ML estimates for possibly hypothetical materials (not first-principles results):

ML-r2SCAN+U run on (112)-oriented orthorhombic Fe₂GeO₄ surface [Pnma] finished: ionisation energy = 4.82 eV
ML-r2SCAN meta-GGA run on Lu2BeO4 [Pnma], (100) surface finished: ionisation energy = 5.37 eV
ML-r2SCAN meta-GGA run on hexagonal Ti [P6₃/mmc], dilute Cu solute finished: E_sol relative to the pure solute element = 0.38 eV
ML-r2SCAN+rVV10 with HSE06 band edges run on t-ZrO₂(100)/cubic ZnAl₂O₄(110) interface finished: VBM of ZrO₂ relative to ZnAl₂O₄ = -0.05 eV
ML-r2SCAN+rVV10 with HSE06 band edges run on β-Ta₂N(10-10) contact on monoclinic GeS₂(001) (remark: this method failed a lab check) finished: n-type SBH = 1.53 eV
ML-r2SCAN and r2SCAN+rVV10 run on cubic ordered Mg₀.₂₅Cd₀.₇₅S [P-43m] finished: ion-clamped dielectric constant = 4.95
ML-r2SCAN meta-GGA run on Cs3Ag3Sb2 [R-3m] finished: incompressibility = 16.1 GPa
ML-r2SCAN meta-GGA run on (101)-oriented tetragonal InRh₅Hf₄ surface [P4/mmm] finished: WF = 4.03 eV
ML-r2SCAN+rVV10 run on a-Hf₂₃.₄Ca₁₄.₉O₆₁.₇ (remark: a learned potential made the glass) finished: density (d) = 7.07 g/cm3
ML-DFT (PBEsol) run on (001)-oriented monoclinic Ti₂Lu₂O₇ surface [P2₁] finished: ionisation energy = 6.64 eV
ML-r2SCAN+rVV10 run on Pd5Te4 [P4/mmm], (001) surface finished: surface energy per unit area = 0.44 J m-2
ML-r2SCAN+rVV10 run on amorphous arsenic-antimony-selenium (28 at.% As, 32 at.% Sb and 40 at.% Se) (remark: a learned potential made the glass) finished: energy of formation ΔE_f = -0.05 eV atom⁻¹
ML-r2SCAN meta-GGA run on hexagonal Sr₂NCl [P6₃/mmc], calculated at 300 K finished: lattice thermal conductivity κ_pure of isotopically pure material = 3.8 W/(m·K)
ML-r2SCAN meta-GGA run on tetragonal Ga₄ZnIr₃Ca₂ [P-4m2] finished: unscreened plasma frequency = 4.28 eV
ML-DFT (PBEsol) run on orthorhombic ZnZr₄O₂ [Cmcm] finished: rigidity modulus = 81 GPa
ML-r2SCAN+rVV10 run on a-Zr₁₅.₆Ti₆.₈Hf₅.₅Ta₄.₆O₆₇.₄ (remark: a learned potential made the glass) finished: elastic modulus (E) = 131 GPa
ML-r2SCAN meta-GGA run on (110)-oriented cubic Cr₂InSe₄ surface [Fd-3m] finished: surface energy per unit area = 0.56 J m-2
ML-r2SCAN+rVV10 with HSE06 band edges run on Ni(100)/ML PdSe₂ (remark: this method failed a lab check) finished: n-type SBH = 1.03 eV
ML-RPBE run on Si3O2 [R-3m], (11-20) surface finished: E_ad of H using RPBE = -0.40 eV
ML-r2SCAN+rVV10 run on trigonal SiTe₂(10-10)/cubic GaP(100), lattice match 2 (remark: this method failed a lab check) finished: work of separation W_sep = 1.31 J m-2
ML-r2SCAN+D3 run on amorphous tin-gallium-antimony-selenium (36 at.% Sn, 12 at.% Ga, 27 at.% Sb and 25 at.% Se) (remark: a learned potential made the glass) finished: per-atom formation energy = -0.16 eV atom⁻¹
ML-r2SCAN meta-GGA run on orthorhombic Au₄₈TiTh₃ [Immm] finished: E_f = -0.18 eV atom⁻¹
ML-r2SCAN meta-GGA run on InAlO3 [C2/m], neutral O vacancy, O-rich finished: formation energy = 4.63 eV
ML-r2SCAN+rVV10 with HSE06 band edges run on hexagonal Be(0001) contact on NaCl-type NaI(100) (remark: this method failed a lab check) finished: n-type SBH = 3.29 eV